# Surrogate-model predictions for possibly hypothetical materials (not first-principles results)

Hf8B10Bi3 (P-6m2, hexagonal) by ML-r2SCAN meta-GGA → G 85 GPa
Nb2V2CoO9 (Pc, monoclinic) by ML-r2SCAN+U → predicted band gap 0.86 eV
Ti2Pd/Ge (110) interface by ML-r2SCAN meta-GGA → interfacial energy 0.17 J m⁻²
Mg2Ga4Te6SeO (P1) by ML-r2SCAN and r2SCAN+rVV10 → static εr 10.4
Sr2Mo2ZnTi3O12 (C2, monoclinic), (20-3) face by ML-r2SCAN meta-GGA → surface energy γ 1.19 J m⁻²
CaLa3Al6Th4Mn6O10 (R3m), (0001) surface by ML-r2SCAN meta-GGA → surface energy γ 1.16 J m⁻²
interface between largely disordered RhTi and a-HfO2 by ML-r2SCAN meta-GGA (remark: a learned potential made the glass) → work of separation with slabs frozen at the interface geometry 3.95 J m⁻²
D022 NbGa3 (001) contact to orthorhombic PbCl2 (100) by ML-r2SCAN+rVV10 with HSE06 band edges (remark: this method failed a lab check) → Schottky barrier Φn 1.48 eV
monolayer MoSi2N4 on Ta(111) by ML-r2SCAN+rVV10 → unrelaxed interfacial cleavage energy 0.61 J m⁻²
Y6Bi2Sb3Te (C2/m), (110) surface by ML-r2SCAN meta-GGA → E_vac − EF 3.51 eV
Sr8Ti16Zn7GeO48 (P2/m, monoclinic) by ML-r2SCAN meta-GGA → electron effective mass 4.2 mₑ
ZnGa2Se2S2 (R-3m, rhombohedral) by ML-r2SCAN+rVV10 → electron effective mass 0.197 mₑ
C10H14F3NO3S (P21) by ML-r2SCAN+rVV10 → formation energy -0.46 eV atom⁻¹
GaAs1−xSbx (x = 0.3125)/ZnSe1−xTex (x = 0.5) interface on a (110) GaSb substrate by ML-HSE06 + SOC (remark: this method failed a lab check) → VBO (GaAs0.6875Sb0.3125 relative to ZnSe0.5Te0.5) 0.74 eV
GaO(NH2) (P2, monoclinic) by ML-HSE06 hybrid DFT → predicted band gap 4.53 eV
Ca3La5Zn8Co2 (P3m1) by ML-r2SCAN meta-GGA → predicted band gap 0.00 eV
K4FeTe3 (P21/m, monoclinic), neutral vacant tellurium site, in the tellurium-rich limit by ML-r2SCAN+rVV10 → defect formation enthalpy ΔHf 3.66 eV
InxGa1−xP (x = 0.875)/Ge interface on a (001) GaAs substrate by ML-HSE06 + SOC (remark: this method failed a lab check) → CBO (Ge relative to In0.875Ga0.125P) 0.06 eV
C7H6N2S3 (P21/c), (010) surface by ML-r2SCAN+rVV10 → ionization energy 4.98 eV
Cu2NiGeO4 (P2/m, monoclinic) by ML-PBEsol+U → static εr 10.0
tetragonal CoPt (001) covered by monoclinic Ni3Sn4 (100) by ML-r2SCAN+rVV10 (remark: this method failed a lab check) → work of separation W_sep 3.55 J m⁻²
Cd2Ga2O5 (P-1) by ML-GW (G0W0@r2SCAN) → predicted band gap 3.00 eV
Mg3WO6 (R-3, rhombohedral), interstitial lithium atom by ML-DD-RSH-CAM (remark: further charges may be stable) → (+/0) level relative to the valence band maximum 4.94 eV
amorphous (In2O3)0.389(WO3)0.417(ZnO)0.125(SiO2)0.069 by ML-r2SCAN+rVV10 (remark: a learned potential made the glass) → ρ 6.56 g/cm³
Si0.28125Ge0.71875/ZnSe0.9375Te0.0625 on AlAs(001) by ML-HSE06 + SOC (remark: this method failed a lab check) → CBO (ZnSe0.9375Te0.0625 relative to Si0.28125Ge0.71875) 0.08 eV
SrSi8 (P-3m1) by ML-r2SCAN meta-GGA → room-temperature resistivity 35.0 micro-ohm cm
OsRhGa2 (Amm2, orthorhombic) by ML-r2SCAN+rVV10 → G 94 GPa
crystalline Ta3HfN4 on amorphous ZrO2 with 2 O/nm² between them by ML-r2SCAN meta-GGA (remark: a learned potential made the glass; this method failed a lab check) → eWF 4.16 eV
Ta4Au2CN (P-3m1, trigonal), (10-10) face by ML-r2SCAN meta-GGA → E_vac − EF 4.25 eV
Mn2Ir3Al (Cmmm, orthorhombic) by ML-r2SCAN meta-GGA → predicted band gap 0.00 eV
β-Al1.25Ga0.75O3/β-Al0.75Ga1.25O3 on β-Ga2O3(001) by an ML model of a dielectric-dependent hybrid + SOC (remark: this method failed a lab check) → VBO (β-Al1.25Ga0.75O3 relative to β-Al0.75Ga1.25O3) -0.14 eV
Pa2Ni6B (Fm-3m, cubic) by ML-r2SCAN meta-GGA → predicted band gap 0.00 eV